These calculated values have been blurred a little, so none is exact

| formula | space group | case | functional | remark | result |
|---|---|---|---|---|---|
| SiGe | F-43m | O migration by the interstitial mechanism, ordered zinc-blende, charge 0 | approximate r2SCAN | The final single points moved r2SCAN's barrier by -0.16 eV, so it depends on the k-points, or on which electronic state a run finds | Em (3D) 1.78 eV |
| ZnS | F-43m | In migration by the interstitial mechanism, zinc-blende, charge +3 | approximate r2SCAN | In r2SCAN a form with the displaced host atom further from the guest, or the host further rearranged, lies up to 0.3 eV below the lowest compact form | Em (3D) 1.44 eV |
| rhombohedral yttrium oxyfluoride | - | W hopping between interstitial positions, doubly positive | approximate HSE06 | In r2SCAN the search met a form with two or more host atoms on other elements' sites, 3.1 eV under the path's top | energy barrier for migration within the (0 0 1) plane 4.89 eV |
| Pt | Fm-3m | Co migration by the vacancy mechanism, fcc, on Pt's site, paired with a vacancy of Pt | approximate r2SCAN | In r2SCAN the guest polarises the host, so that the supercell has 24 Bohr magnetons at the lowest form, and 20 at the saddle; The program warned of saddle_point at the lowest form or on the highest hop, so an electronic state may not be the lowest | Em (3D) 1.16 eV |
| SnO | P4/nmm | Ge migration by the interstitial mechanism, tetragonal, charge 0 | approximate r2SCAN | - | energy barrier for migration within the (0 0 1) plane 0.75 eV |
| BeO | P63mc | Ti migration by the interstitial mechanism, wurtzite, charge +4 | approximate r2SCAN | In r2SCAN another form that isn't compact lies up to 0.1 eV below the one that the barrier counts from | energy barrier for migration within the (0 0 1) plane 2.42 eV |
| ZrSiO4 | I41/amd | Ca migration by the interstitial mechanism, zircon-type, charge +2 | approximate r2SCAN | - | E_mig along [0 0 1] 0.02 eV |
| bixbyite indium oxide | - | H hopping between interstitial positions, singly positive | approximate HSE06 | - | Em (3D) 0.74 eV |
| ordered ferroelectric HZO | - | Pd hopping between interstitial positions, net charge 0 | approximate r2SCAN | - | E_mig along [1 0 0] 1.3 eV |
| rutile germanium dioxide | - | P hopping between interstitial positions, triply positive | approximate r2SCAN | - | Em (3D) 2.71 eV |
| θ-alumina | - | P hopping between interstitial positions, singly negative | approximate HSE06 | The lowest form's or the saddle's largest moves, in the smaller cell and then in HSE06, add up to over 0.8 Å, so HSE06's value is less sure | E_mig along [0 1 0] 0.68 eV |
| bcc molybdenum | - | diffusion of Mo-site Al via Mo vacancies | approximate r2SCAN | - | Em (3D) 1.6 eV |
| 4H-silicon carbide | - | diffusion of Si-site N via Si vacancies, doubly negative, unpaired electrons: 1 | approximate HSE06 | - | energy barrier for migration within the (0 0 1) plane 6.36 eV |
| ZnTe | F-43m | Ru migration by the interstitial mechanism, zinc-blende, charge 0, unpaired electrons: 2 | approximate HSE06 | The search reached its limit of time before it had tried every likely hop, so a lower path is likelier than usual | Em (3D) 1.02 eV |
| zinc-blende boron arsenide | - | Ge hopping between interstitial positions, doubly positive | approximate r2SCAN | In r2SCAN a form with the displaced host atom further from the guest, or the host further rearranged, lies up to 0.7 eV below the lowest compact form | Em (3D) 2.22 eV |
| zinc-blende gallium antimonide | - | Li hopping between interstitial positions, singly positive | approximate HSE06 | - | Em (3D) 0.11 eV |
| rock-salt magnesium oxide | - | diffusion of O-site S via O vacancies, net charge 0 | approximate r2SCAN | - | Em (3D) 4.89 eV |
| diamond-cubic silicon | - | Ag hopping between interstitial positions, singly positive | approximate HSE06 | - | Em (3D) 0.36 eV |
| β-silicon nitride | - | Ge hopping between interstitial positions, net charge 0 | approximate HSE06 | - | E_mig along [0 0 1] 0.16 eV |